Learned estimates of DFT results (not calculations):

[ML-r2SCAN+U shifted to the HSE06 gap] Rb2LiVOF5 (space group I4mm, tetragonal): maximum theoretical PV efficiency for a 0.5-micrometer-thick absorber (direct absorption only) = 0.0 %
[ML-r2SCAN shifted to the HSE06 gap] Rb4CaAm3O12 (space group R3m, rhombohedral): maximum theoretical PV efficiency for a 0.5-micrometer-thick absorber (direct absorption only) = 17.9 %